Machine-learning estimates, not calculations

surrogate HSE06 gives Ca on Si's site next to interstitial F in α-quartz SiO2 (remark: shallow levels aren't counted) a -2/-3 ionization level above the VBM of 4.45 eV.
ML-HSE06 predicts that the Mo_Ga-Zn_Ga complex in beta-Ga2O3 (C2/m) (remark: shallow levels aren't counted) has a (0/-1) level measured from the valence band maximum of 3.6 eV.
ML-HSE06 gives the nearest-neighbour pair of Au on the Si sublattice and a single Au atom replacing Si in diamond cubic Si (remark: shallow levels aren't counted) a 0/-1 charge-state transition energy above the VBM of 0.67 eV.
surrogate HSE06 hybrid DFT predicts that H on Si's site next to vanadium (V, which isn't a vacancy) on Si's site in 4H-SiC (P63mc) (remark: shallow levels aren't counted) has a double acceptor level (-/2-) above E_v of 1.83 eV.
estimated HSE06 gives the 1NN complex of one F atom in an interstitial position with an empty Te lattice site in zinc-blende CdTe (remark: shallow levels aren't counted) a +1/-1 level, VBM-referenced of 1.36 eV.
ML-HSE06 gives a nearest-neighbor pair of a beryllium interstitial and iron substituting for aluminum in wurtzite AlN (P63mc) (remark: shallow levels aren't counted) a thermodynamic charge transition level (+2/+1) from the valence band of 1.48 eV.
ML-HSE06 gives C on Se's site next to interstitial N in 2H-WSe2 (P63/mmc) (remark: shallow levels aren't counted) a thermodynamic +1/0 level above the valence band of 0.45 eV.
estimated HSE06 predicts that Sc on Hf's site next to interstitial Mn in monoclinic HfO2 (remark: shallow levels aren't counted) has a transition level above valence band (+4/+3) of 0.94 eV.
ML-HSE06 gives Sn on Zr's site next to interstitial O in monoclinic ZrO2 (remark: shallow levels aren't counted) a transition level above valence band (-2/-4) of 4.33 eV.
surrogate HSE06 predicts that tin on the aluminum site beside a N_O substitution in alpha-Al2O3 (R-3c) (remark: shallow levels aren't counted) has a position of the 0/-2 level above the VBM of 6.64 eV.
surrogate HSE06 gives a complex of a silicon atom occupying an indium site and interstitial nickel in bixbyite In2O3 (remark: shallow levels aren't counted) a +2/+1 level relative to the VBM of 2.03 eV.
ML-HSE06 predicts that Al on Zn's site next to Nb on Zn's site in B4 ZnO (remark: shallow levels aren't counted) has a +4/+3 level relative to the VBM of 1.16 eV.
ML-predicted HSE06 predicts that Si substituting for C beside an I atom occupying a C site in C (Fd-3m) (remark: shallow levels aren't counted) has a transition level for 0/-1 relative to the VBM of 4.31 eV.
ML-predicted HSE06 gives substitutional Ag on the Ge sublattice next to substitutional Be on the Ge sublattice in rutile GeO2 (P42/mnm) (remark: shallow levels aren't counted) a -4/-5 level relative to the VBM of 3.03 eV.
ML-predicted HSE06 gives the 1NN complex of Sn at a site normally held by Ga with a single Cl atom replacing N in wurtzite GaN (P63mc) (remark: shallow levels aren't counted) a position of the +3/+1 level above the VBM of 2.13 eV.
ML-predicted HSE06 predicts that the Sb_Zn-V_Zn pair in ZnTe (F-43m) (remark: shallow levels aren't counted) has a E(0/-1) − E_VBM of 0.2 eV.